Machine-learning estimates, not calculations

HfZrO4 (hafnium zirconate) (space group Pc, No. 7), pair made of O-site Se and Hf-site Y, an ordered alloy by ML-hybrid DFT (HSE06) (remark: shallow levels aren't counted) => (+1/−1) thermodynamic transition level above the valence band edge 2.03 eV